These calculated values have been blurred a little, so none is exact

{"formula": "m-HfO2", "case": "nearest-neighbor pair of a Sc_Hf substitution and nitrogen substituting for oxygen", "xc": "approximate HSE06", "remark": "N_O–Sc_Hf(+3) has rearranged away from the named sites", "fixed-charge binding energy (q = +3) [eV]": 1.42}